These notes report only estimates from a machine-learned model of what the named methods would give, not calculations or measurements. Some random noise has been added.

According to ML-r2SCAN+rVV10, the interfacial work of separation (both surfaces relaxed, impurity retained by the one that binds it more strongly) for a layer of Ti(0001) on a substrate of YF3(001) (β-YF3 structure) with 8.0 atoms/nm² of C sandwiched between them (remark: this method failed a lab check: a work of adhesion's change between two substrates) equals 1.7 J/m².
We consider an interface holding 4.9e14 atoms/cm² of H between Cu(111) and rutile-type SnO2(101) (remark: this method failed a lab check: a work of adhesion's change between two substrates), for which the ML-r2SCAN+rVV10 interfacial work of separation is 1.4 J/m2.
ML-r2SCAN+rVV10 work of separation (relaxed, with the impurity staying on whichever surface gives the lower energy) for Sb(0001) bonded to Mo-ended SrMoO3(001) (cubic perovskite structure) with B at a coverage of 0.57 ML in between (remark: this method has passed no lab check, and failed one on pairs that react): about 1.21 J/m2.
Note that the ML-r2SCAN+rVV10 relaxed separation work (lower of the values for leaving the impurity on the film or on the substrate) for a film of Ag(111) on spinel-type MgAl2O4(001) with Si at 0.59 monolayer coverage at the interface (remark: this method failed a lab check: a work of adhesion's change between two substrates) is 0.5 J/m².
Here the work of adhesion (energy per area to part the interface into relaxed surfaces, leaving the impurity where the energy is lower) for Sn(100) on Fe2P-type Pd2Si(11-21) with 12.2 atoms of N per square nanometre between them (remark: not checked against measurements) is given by ML-r2SCAN as 0.6 J/m2.
